A fitted model's guesses for possibly hypothetical materials (not calculations).

We ran ML-r²SCAN on Ni3O4Zn(11-20) surface [#160] and found that its VBM depth below vacuum is 4.9 eV.

When ZrAl3 deposited on H-terminated diamond (110) is calculated with ML-r²SCAN with HSE06 band edges (remark: this method failed a lab check), the Schottky barrier Φ_n is 4.9 eV.

We ran ML-r²SCAN on a-Al2O3 with a crystalline Ta3TiN4 metal gate, interfacial oxygen 7 nm⁻² (remark: a learned potential made the glass) and found that its ideal work of separation with unrelaxed surfaces is 3.9 J/m^2.

We ran ML-r²SCAN+rVV10 on CuHfInSe3(0 1 0) surface [#63] and found that its VBM depth below vacuum is 4.5 eV.

When Cu with Ba in solid solution (850 K) is calculated with ML-r²SCAN, the GB segregation free energy is -2.3 eV.

When paired Cr-on-Ta and Ta-on-Cr antisites in ordered Ta0.75Nb0.25Cr2 [#156] (charge: 0) is calculated with ML-r²SCAN, the ΔE for site exchange of a nearby atom pair is 0.7 eV.

We ran ML-r²SCAN+rVV10 on Cl5Gd3O6Si2 [#12] and found that its CBM effective mass is 37 m0.

When neutral V_Ga in ErGaPt4 [#148] (Ga-rich) is calculated with ML-r²SCAN, the formation enthalpy is 2.2 eV.

When cubic LiI (110) with a trigonal PtSe2 (0001) overlayer is calculated with ML-r²SCAN+rVV10 with HSE06 band edges (remark: this method failed a lab check), the Schottky barrier Φ_n is 3.6 eV.

We ran ML-r²SCAN+rVV10 with HSE06 band edges on H_i in O8Si2Te [#12] (at the chemical potential limit most favorable to the defect) (remark: further charges may be stable) and found that its defect formation energy with E_F halfway between the VBM and CBM is 0.4 eV.

When H vacancy in FrHF2 [I4/mcm] is calculated with ML-r²SCAN with HSE06 band edges (remark: further charges may be stable), the charge-state transition level (+/0) referenced to the VBM is 1.3 eV.

We ran ML-HSE06 on TlTiF5 [Pnma] and found that its predicted band gap E_g is 4.8 eV.

We ran ML-HSE06 on C16H32N4O8S2 [#2] and found that its predicted band gap E_g is 5.4 eV.

When non-crystalline Sr0.47Si0.28La0.25O1.405 is calculated with ML-r²SCAN+rVV10 (remark: a learned potential made the glass), the Young's modulus E is 64 GPa.

We ran ML-HSE06 on SSe3Sr6Te2(1 0 -1) surface [#12] (from the bulk band edges) and found that its VBM depth below vacuum is 4.8 eV.

When Al3Cd2IrS8(2 1 1) surface [#212] is calculated with ML-RPBE, the adsorption energy of atomic nitrogen at the GGA-RPBE level is 0.7 eV.